At the ML-RPBE level, the (111) surface of SiPt3Au6 (space group P4mm) shows a hydrogen adsorption energy calculated with the RPBE functional of -0.2 eV.
At the ML model of the study of adsorption in HSE06 (starting from r2SCAN's structures) level, the trigonal V3Mn2Sn (10-14) surface (space group P-3m1) shows an energy of hydrogen adsorption with the Heyd–Scuseria–Ernzerhof (HSE06) functional of -1.0 eV.
According to ML-RPBE, the (103) surface of Li2ScIn2 (space group I4/mmm) has a ΔE_ads(OH) at the RPBE level of -1.7 eV.
According to an ML model of the study of adsorption in HSE06+D4 (starting from r2SCAN's structures), the monoclinic lutetium niobate (010) surface (space group P2/c) has an OH adsorption energy (HSE06+D4) of 2.1 eV.
According to ML-RPBE, the (001) surface of Sc2Nb3Fe5Ir2 (space group P2/m) has a hydrogen adsorption energy calculated with the RPBE functional of -0.7 eV.
At the ML-RPBE level, the tetragonal KRbLuW2O7 (110) surface (space group I-42m) shows an oxygen adsorption energy calculated with the RPBE functional of -1.4 eV.
At the ML-RPBE level, the trigonal MgHf (12-32) surface (space group P-3m1) shows a nitrogen adsorption energy calculated with the RPBE functional of -2.3 eV.
At the ML-r2SCAN level, the (10-11) surface of Hf3Cu4P2 (space group P-62m) shows a r2SCAN-calculated adsorption energy E_ads for CO of -2.5 eV.
According to ML-RPBE, the hexagonal YCu5 (11-21) surface (space group P6/mmm) has a hydrogen adsorption energy calculated with the RPBE functional of -0.4 eV.
At the ML model of the study of adsorption in HSE06+D4 (starting from r2SCAN's structures) level, the orthorhombic InSi (001) surface (space group Cmcm) shows a CO adsorption energy (HSE06+D4) of -0.4 eV.
According to an ML model of the study of adsorption in HSE06 (starting from r2SCAN's structures), the orthorhombic KNiVO4 (010) surface (space group Cmcm) has a CO adsorption energy (HSE06) of -0.2 eV.
At the ML-RPBE level, the rhombohedral Nb2InMo2 (11-20) surface (space group R-3m) shows an oxygen adsorption energy calculated with the RPBE functional of -1.9 eV.
According to an ML model of the study of adsorption in HSE06 (starting from r2SCAN's structures), the hexagonal ZnTi3N2 (10-10) surface (space group P63/mmc) has an energy of oxygen adsorption with the Heyd–Scuseria–Ernzerhof (HSE06) functional of -2.5 eV.
According to ML-RPBE, the (10-12) surface of Sc2MoIr3 (space group P63/mmc) has an oxygen adsorption energy calculated with the RPBE functional of -1.7 eV.
At the ML-RPBE level, the hexagonal CoRu7 (10-11) surface (space group P-6m2) shows an oxygen adsorption energy calculated with the RPBE functional of -0.6 eV.
At the ML model of the study of adsorption in HSE06 (starting from r2SCAN's structures) level, the tetragonal Fe4Al2Si3 (001) surface (space group P4/nmm) shows an energy of fluorine adsorption with the Heyd–Scuseria–Ernzerhof (HSE06) functional of -1.8 eV.